Machine-learning estimates, not calculations

Task: estimate the ML-predicted hybrid DFT (HSE06) result for a P-on-O substitution complexed with a Li interstitial in monoclinic HfO2.
Answer: binding energy Eb (Fermi level at the host's own trapped hole's level, energy cost of separating the pair) -1.01 eV